Estimates, from a fitted model

Columns: ML-estimated thermal expansion coefficient [10⁻⁶ K⁻¹]; ML-estimated highest optical phonon frequency [cm⁻¹]
IYb2 = 26.2 116
Mg1.7Os0.3 = 17.1 324
Ca0.62Tb1.38CoO4 = 10.8 680
V0.01O0.99C0.88 = 26.2 2382
K0.94Ti0.3Ni0.7O2 (R-3m) = 17.1 720
Cu1.02Mn0.98O2 = 8.1 654
Ag3Ce7Ge2Mg6Pd4 = 14.4 256
CrI6Y = 25.2 237
Co0.64Al2.36O4 = 7.4 807
Ge3O10Pb2 = 5.2 788
LaCr0.68Mg0.32O3 = 9.4 735
Sc1.9Fe0.1O3 = 8.0 694
Ag4K2O4Sr = 20.1 548
NiRuC = 8.4 708
Ni0.2Cu0.8 = 15.2 265
orthorhombic Cl16Mn7 (Pnnm) = 22.0 295
Ba5Se4S = 14.1 168
Mg0.5Zn0.5Se = 6.5 297
Ga4Ge3Ni6O18 = 9.0 774
B0.6Sb1.4Te2Se = 17.1 554
SnIn6Sb10 = 14.4 171
MnO3Ru = 8.3 619
SnZn2 = 18.3 158
tetragonal Ca0.8Ba0.2MoO4 (I41/a) = 13.4 891
ZrO0.705N0.235 = 8.6 540
N3WY = 6.9 957
Cu4Pt = 14.0 239
CsF4I = 37.4 540
Cu2EuP2 = 15.4 313
Be13Zr = 8.7 867
Al4GeC4 (P63mc) = 7.2 866
Ba0.3Eu0.7MoO4 = 8.7 873